Estimated by a model fitted to DFT

HgCdO<sub>2</sub> (100) with a Hf<sub>2</sub>S (10-12) overlayer was studied in estimated r2SCAN+rVV10 (remark: this method failed a lab check: work of separation), where its ideal work of separation equals 4.3 J m⁻².